crystal  space group  system  method  remark  result
a-SiO₂/(Ta,Tl)Ox/a-HfO₂ (Ta:Tl = 75:25 in the interlayer)  -  -  ML-DFT (r2SCAN)  a learned potential made the glass; this method failed a lab check; the HfO2 is largely crystalline  ΔVt -0.452 V
monoclinic Cu₂CdSnSe₂S₂  C2, No. 5  Te-for-Sn substitution  ML-hybrid DFT (HSE06)  further charges may be stable  ε(0/1+) − Ev 0.51 eV
monoclinic Sr₂Cu₂ZrO₅ (strontium copper zirconium oxide)  C2/m, No. 12  (201̄) face  ML-DFT (r2SCAN)  -  surface energy 0.82 J/m2
Re(0001) on ZnF2(110) (rutile structure)  -  -  ML-r²SCAN+rVV10  this method failed a lab check  interfacial cleavage energy 0.84 J/m2